Machine-learning estimates (not simulated directly):

According to ML-HSE06 hybrid DFT, Al4TeS3 (P3m1) has an estimated band gap of 1.40 eV.

According to ML-r2SCAN meta-GGA, Sr11ZnAsH12N7 (P21/m) has an electron effective mass of 0.83 m_e.

According to ML-r2SCAN meta-GGA, the radium strontium zinc fluoride Ra2SrZn3F12 (P-4) has an electron effective mass of 0.53 m_e.

According to ML-r2SCAN meta-GGA, Hf0.43Al0.41S0.16 glass (remark: a learned potential made the glass) has a static dielectric constant of 16.6.